compound; symmetry; case; theory; remark; result
Si0.09375Ge0.90625/In0.125Al0.3125Ga0.5625As0.5625P0.4375 heterojunction, strained to GaAs (001); -; -; ML-HSE06 + SOC; this method failed a lab check; conduction-band offset (In0.125Al0.3125Ga0.5625As0.5625P0.4375 minus Si0.09375Ge0.90625) 0.24 eV
MnPS3; R-3, #148; -; ML-r²SCAN+rVV10; -; effective mass of holes 2.90 m₀
lithium telluride (111) with a Zr5Si3(10-10) overlayer; -; -; ML-r²SCAN+rVV10 with HSE06 band edges; this method failed a lab check; electron Schottky barrier 0.47 eV
In0.0625Al0.9375N/In0.1875Al0.8125N on AlN(0001); -; -; ML-HSE06 + SOC; this method failed a lab check; valence-band offset (In0.0625Al0.9375N minus In0.1875Al0.8125N) -0.41 eV
beta-quartz-type BeF2; -; at 300 kelvin; ML-r²SCAN; -; isotopically pure lattice thermal conductivity 4.7 W m⁻¹ K⁻¹
ScMnRhO4 (scandium manganese rhodium oxide); Imma, #74; -; ML-r²SCAN+U; -; estimated band-gap energy 0.93 eV
Ge–Te–Se–S glass (43 at.% Ge, 13 at.% Te, 24 at.% Se and 20 at.% S); -; -; ML-r²SCAN with HSE06's shift; "a learned potential made the glass; this method failed a lab check"; estimated Tauc bandgap E_g 0.95 eV
BaSrY4O8 (barium strontium yttrium oxide); P-42m, #111; -; ML-r²SCAN; -; average electron effective mass 0.69 m₀